Surrogate-model predictions for possibly hypothetical materials (not calculations):

crystal	space group	method	remark	result
Ti₃SiC₂(0001) contact on Tl₂BeF₄(100)	-	ML-r²SCAN+rVV10 with HSE06 band edges	this method failed a lab check	ΦBn 1.63 eV
LiYSnWO6	P21	ML-hybrid DFT (HSE06)	-	estimated bandgap 2.77 eV
GaAs/GaAs0.0625P0.9375 on InP(001)	-	ML-HSE06+SOC	this method failed a lab check	VBM of GaAs relative to GaAs₀.₀₆₂₅P₀.₉₃₇₅ 0.19 eV
terbium iron nickel carbide (Tb₃FeNi₂C₃)	Cccm	ML-DFT (r2SCAN)	4f levels left out	estimated bandgap 0.00 eV